Surrogate-model predictions for possibly hypothetical materials (not simulated directly)

Within ML-r²SCAN, Th8Si3H8N7 (P1) is found to have a G of 61 GPa.
Within ML-r2SCAN+U, triclinic MnIn(PO4)2 (#2) is found to have a G of 49 GPa.
Within ML-r2SCAN+rVV10, monoclinic Cd9BP2H4I11 (#6) is found to have a G of 7.2 GPa.
Within ML-r²SCAN, orthorhombic NdSc4Fe6NiW2 (#65) is found to have a G of 48.8 GPa.
Within ML-r2SCAN+rVV10, triclinic In2SnTe5 (#1) is found to have a G of 10.8 GPa.
Within ML-r²SCAN, orthorhombic LaZn3As3 (#40) is found to have a G of 35.2 GPa.
tetragonal Sr5GaSi2 (#140) was studied in ML-r²SCAN, where its G equals 20.0 GPa.
orthorhombic rubidium phosphinate (RbH2PO2) (#62) was studied in ML-r²SCAN, where its G equals 5.4 GPa.
tetragonal BeZnSn2As4 (#82) was studied in ML-r2SCAN+rVV10, where its G equals 40.9 GPa.
tetragonal La2Au4GaGe3 (#115) was studied in ML-r²SCAN, where its G equals 35.6 GPa.
Within ML-r2SCAN+rVV10, orthorhombic Ta3Nb2W6Se4 (#63) is found to have a G of 59 GPa.
Within ML-r²SCAN, tetragonal Ni6Fe3Te8 (#107) is found to have a G of 24.3 GPa.
Within ML-r²SCAN, triclinic C26H24CoN2O12 (#2) is found to have a G of 9.4 GPa.
trigonal Rb2LaMn4AlSe8 (#156) was studied in ML-r2SCAN+rVV10, where its G equals 13.2 GPa.
tetragonal K2TaNiAs2 (#115) was studied in ML-r2SCAN+rVV10, where its G equals 11.0 GPa.
Within ML-r2SCAN+rVV10, Tl2BiAs (I-42d) is found to have a G of 11.4 GPa.
Within ML-r²SCAN, monoclinic Ga2CuSnO5 (#15) is found to have a G of 35.8 GPa.
Within ML-r²SCAN, tetragonal Y5Au2In (#140) is found to have a G of 22.0 GPa.
Within ML-r²SCAN, RuPdAuPt (F-43m) is found to have a G of 59 GPa.
Al4Pt9Se2 (I4/mmm) was studied in ML-r2SCAN+rVV10, where its G equals 52 GPa.
Within ML-r²SCAN, Eu2Pt (Pnma) is found to have a G of 17.0 GPa.
AgSnGaS3 (C2221) was studied in ML-r2SCAN+rVV10, where its G equals 18.4 GPa.
Within ML-r²SCAN, rhombohedral Tm3ZrCr3Si4Ge3 (#146) is found to have a G of 73 GPa.
Within ML-r²SCAN, triclinic KNb13O33 (#1) is found to have a G of 57 GPa.
Within ML-r²SCAN, monoclinic ScIn5O4 (#10) is found to have a G of 22.8 GPa.
Within ML-r²SCAN, hexagonal CeCd3P3 (#194) is found to have a G of 35.0 GPa.
Within ML-r2SCAN+U+rVV10, monoclinic KFeTiO4 (#4) is found to have a G of 20.5 GPa.
Within ML-r²SCAN, rhombohedral Ba2CaVPd7Ru2 (#166) is found to have a G of 34.1 GPa.
triclinic C9H17B10NO (#2) was studied in ML-r2SCAN+rVV10, where its G equals 5.5 GPa.
Within ML-r²SCAN, MgCd4Te5 (I-4m2) is found to have a G of 13.9 GPa.
orthorhombic Ta2Ti2Si3Sn3As2 (#38) was studied in ML-r²SCAN, where its G equals 80 GPa.
Within ML-r²SCAN, tetragonal PdPt2Zn2 (#123) is found to have a G of 64 GPa.